Estimated by a model fitted to DFT

formula & method & remark & work of separation [J/m²] \\
\hline
Ti$_{2}$GaN (0001) [P6$_{3}$/mmc] on top of Co$_{2}$MnSi (211) [Fm-3m] & ML-r2SCAN+rVV10 & - & 4.7 \\
Sn (101) [I4$_{1}$/amd] on top of HfSiO$_{4}$ (100) [I4$_{1}$/amd] & ML-r2SCAN+rVV10 & this method failed a lab check: work of separation & 0.6 \\
Hf (10-11) [P6$_{3}$/mmc] on top of Ta$_{5}$B$_{6}$ (010) [Cmmm] & ML-r2SCAN+rVV10 & - & 5.4 \\
Pb (111) [Fm-3m] on top of La (0001) [P6$_{3}$/mmc] & ML-r2SCAN+rVV10 & - & 1.7 \\
Zr (0001) [P6$_{3}$/mmc] on top of ScF$_{3}$ (110) [Pm-3m] & ML-r2SCAN+rVV10 & this method failed a lab check: work of separation & 1.3 \\
I4/mcm Ir3Si(001) on P4/nmm CuMnAs(001) & ML-r2SCAN+rVV10 & - & 4.8 \\
Rh (111) [Fm-3m] on top of CoS$_{2}$ (100) [Pa-3] & ML-r2SCAN+rVV10 & - & 2.6 \\
HoMg (100) [Pm-3m] on top of WP$_{2}$ (010) [Cmc2$_{1}$] & ML-r2SCAN+rVV10 & - & 3.5 \\